Output of a DFT surrogate for real and hypothetical materials (not calculations):

## Ba3Al4O9 [P-1]
ML-r²SCAN results
hole mass: 12 m_e

## C15H15NO5 [P-1]
ML-r2SCAN+rVV10 results
hole mass: 9 m_e

## La2F5 [P2_1/m]
ML-r2SCAN+rVV10 results
hole mass: 8 m_e

## Ge14H9Cl2N3O3S [P-1]
ML-r2SCAN+rVV10 results
hole mass: 2.0 m_e

## NaSbO(O2) [C2/m]
ML-r²SCAN results
hole mass: 7 m_e

## RbGaH2 [P-42_1m]
ML-r²SCAN results
hole mass: 0.8 m_e

## CsYCdTe3 [Cmcm]
ML-r2SCAN+rVV10 results
hole mass: 0.5 m_e

## B13H11NSSe [P1]
ML-r2SCAN+rVV10 results
hole mass: 8 m_e

## Ca2N2S6 [C2/m]
ML-r2SCAN+rVV10 results
hole mass: 1.8 m_e

## K2Li2ThTe4 [C2/m]
ML-r2SCAN+rVV10 results
hole mass: 1.0 m_e

## Ba3Ca3GeS8 [R-3m]
ML-r2SCAN+rVV10 results
hole mass: 1.2 m_e

## BaScAlSi6Pd9S22 [P2_1/m]
ML-r²SCAN results
hole mass: 2.8 m_e